Output of a DFT surrogate for materials that may not exist (not first-principles results):

Cs$_{5}$OsTa$_{4}$OF$_{29}$ (P1), neutral vacancy on the cesium sublattice, Cs-rich conditions; ML-r2SCAN; formation energy E$_{f}$ 5.50 eV
KYGe (Pnma), interstitial Cu, in the growth that favours it most; ML-r²SCAN with HSE06 band edges (remark: further charges may be stable); defect formation energy with E$_{F}$ halfway between the VBM and CBM 0.91 eV
SbO$_{2}$(OH) (P-1), Sb$_\text{i}$ diffusion, ion charge: 2, path: the easiest; ML-r²SCAN on a learned potential's paths; migration energy 1.15 eV
non-crystalline Si$_{0.52}$Al$_{0.29}$Sr$_{0.19}$O$_{0.885}$N$_{0.52}$; ML-HSE06 (remark: a learned potential made the glass); predicted bandgap with tail states 4.22 eV